Estimates, from a fitted model

# ML-estimated longitudinal wave velocity [m/s]; ML-estimated compression modulus [GPa]; ML-estimated melting point [K]; ML-estimated volume per atom [Å³]; ML-estimated heat of formation [eV/at.]
YbB2Al2 6346, 118, 1818, 13.6, -0.42
Nb2CrS 6243, 190, 1955, 15.1, -0.58
C2O3 3899, 12.9, 343, 12.3, -0.96
Rb3SrBr5 2666, 14.8, 958, 39, -2.19
TiBaSb 3427, 36.8, 1650, 31, -0.74
In7GaP8 4978, 70, 1268, 25, -0.37
Mg8BrS8 6564, 67, 1780, 18.6, -1.74
MgSnP2 5374, 63, 1190, 25, -0.42
Hf3AuC2 [P63/mmc] 4790, 196, 2629, 15.0, -0.92
K2Se0.98O0.02 3513, 19.1, 1112, 37, -1.33
KAlS2O6 5210, 37.1, 928, 13.8, -2.07
TlCrTe2 2946, 36.9, 1106, 28, -0.38
InZnTe3Ag 3355, 39.6, 1074, 31, -0.39
Al2BrGd2IrO13Sr5 [P63/mmc] 5394, 116, 2003, 14.7, -3.06
SiAg6SeO8 4046, 87, 1010, 14.0, -0.90
Mo2N0.99O0.01 6636, 331, 2115, 11.8, -0.27
SnCI4Br2 1934, 8.9, 368, 38, -0.13
BaCo2As0.65P1.35 4858, 79, 1555, 18.6, -0.80
Ba2Zn3CdB8O18 5227, 67, 1301, 11.6, -2.58
Eu3Pr(NiP)8 5152, 102, 1676, 14.9, -0.98
YbAsI3Cl3 2240, 12.1, 595, 35, -1.14
K0.4Sr0.6As2Ru2 4144, 63, 1620, 19.9, -0.60
Ti2NiSb2P 5436, 118, 1403, 17.8, -0.69
Ca2YbOsO6 5976, 146, 2040, 12.5, -2.74